Estimated by a model fitted to DFT

compound  case  functional  remark  result
beta-Ga2O3  germanium dopant on a gallium site next to the fluorine interstitial (Ge_Ga–F_i)  estimated HSE06  -  pairing energy for Ge_Ga⁺ + F_i⁺ → (Ge_Ga-F_i)²⁺ (energy released on pairing) -0.43 eV
monoclinic HfO2  lithium dopant on a hafnium site next to the nitrogen interstitial (Li_Hf–N_i)  estimated HSE06  shallow levels aren't counted  transition level (4-/6-) above E_v 4.31 eV